Estimated by a model fitted to DFT

We ran estimated r2SCAN on Ti substituting Y and migrating via a Y vacancy [-2] in YOF (rhombohedral) and found that its kinetic barrier to long-range diffusion is 3.14 eV.
We ran surrogate HSE06 on the Se_C-Zn_C complex in 3C-SiC (remark: shallow levels aren't counted) and found that its energy of the +1/0 transition above the valence band top is 0.91 eV.
We ran ML-predicted HSE06 on Ta in place of one W atom paired with a Ti_W substitution in 2H-WS2 (remark: shallow levels aren't counted) and found that its transition level above valence band (-1/-2) is 0.68 eV.
When Be on Zr's site next to Zn on Zr's site in monoclinic ZrO2 [P21/c] is calculated with ML-predicted HSE06, the binding energy (Fermi level at the host's own trapped hole's level) is 0.81 eV.
We ran ML-estimated HSE06 on one P atom in place of a host Hf atom with the Nb-on-Hf substitution as its nearest neighbour in monoclinic HfO2 and found that its reaction energy gain for Nb_Hf(-1) + P_Hf(-3) → Nb_Hf–P_Hf(-4) is -0.19 eV.
We ran estimated HSE06 on the first-neighbour pair formed by the F vacancy and Hf occupying one Ca site in fluorite CaF2 (remark: shallow levels aren't counted) and found that its -1/-2 level below the conduction band minimum is 0.02 eV.
We ran ML-estimated HSE06 on Na occupying one Ga site immediately neighbouring the S_As substitutional defect in zinc-blende GaAs (remark: shallow levels aren't counted) and found that its transition level above valence band (0/-1) is 0.07 eV.
When substitutional Si on the N sublattice beside C replacing a N atom in BN [F-43m] is calculated with ML-predicted HSE06, the binding energy of the neutral pair is 2.09 eV.
When Nb on the Ti sublattice immediately neighbouring substitutional B on the Ti site in tetragonal SrTiO3 [I4/mcm] is calculated with ML-predicted HSE06 (remark: shallow levels aren't counted), the +1/0 level below the conduction band minimum is 2.81 eV.
We ran ML-predicted HSE06 on a single Al atom replacing Ge in the first coordination shell of the Cd-on-Ge substitution in argutite (GeO2) and found that its binding energy (positive if they attract) (between neutral defects) is 0.76 eV.
We ran estimated r2SCAN on Co migration by the interstitial mechanism in YF3 [Pnma] (orthorhombic, charge +3) and found that its migration barrier is 2.07 eV.
We ran surrogate HSE06 on Nb on Si's site next to a vacancy of Si in α-quartz SiO2 (remark: shallow levels aren't counted) and found that its +1/0 level below the conduction band minimum is 5.84 eV.
We ran ML-estimated r2SCAN on substitutional W on the Be sublattice diffusing with a Be vacancy carrying total charge 0 in wurtzite BeO and found that its long-range migration barrier is 2.72 eV.
When Ta in place of one Sn atom beside B on the Sn site in romarchite (SnO) is calculated with estimated HSE06, the pair binding energy at total charge +1 is 0.18 eV.
We ran ML-HSE06 on the Ba_Al-Li_Al pair in theta-Al2O3 and found that its complex binding energy, Ba_Al(-1) + Li_Al(-1) → Ba_Al–Li_Al(-2) is 0.8 eV.
We ran surrogate r2SCAN on the O_P-V_P pair with charge +2 in zinc-blende GaP and found that its long-range migration barrier is 2.55 eV.
We ran ML-estimated HSE06 on C on Ga's site next to Cl on O's site in beta-Ga2O3 [C2/m] and found that its Fermi-level-dependent binding energy at the host's own trapped hole's level is 0.2 eV.
We ran surrogate HSE06 on one Cl atom in place of a host Te atom immediately neighbouring W at a site normally held by Zn in zinc-blende ZnTe (remark: shallow levels aren't counted) and found that its 0/-1 level relative to the VBM is 1.84 eV.
When Mg on Zr's site next to Si on Hf's site in Hf0.5Zr0.5O2 in hafnia's polar orthorhombic form, with Hf and Zr in alternate (001) planes is calculated with surrogate HSE06 (remark: shallow levels aren't counted), the transition level for -2/-3 relative to the VBM is 5.27 eV.
When Ag in place of one Sn atom paired with a H interstitial in rutile SnO2 [P42/mnm] is calculated with ML-predicted HSE06, the reaction energy gain for Ag_Sn(0) + H_i(+1) → Ag_Sn–H_i(+1) is 0.69 eV.
We ran surrogate r²SCAN on vanadium migration by the interstitial mechanism in MoS2 [P63/mmc] (bulk 2H, charge +1) and found that its migration barrier is 1.1 eV.
We ran ML-predicted HSE06 on Ca on B's site next to a vacancy of As in zinc-blende BAs (remark: shallow levels aren't counted) and found that its transition level above valence band (+1/0) is 0.34 eV.
When vacancy-mediated Fe_Al (V_Al partner), q = -4 in AlN (wurtzite) is calculated with estimated r2SCAN, the hopping barrier for long-range diffusion is 2.26 eV.
We ran surrogate HSE06 on the Be_i-Cr_i pair in bixbyite In2O3 [Ia-3] and found that its pair binding energy at total charge +2 is 0.46 eV.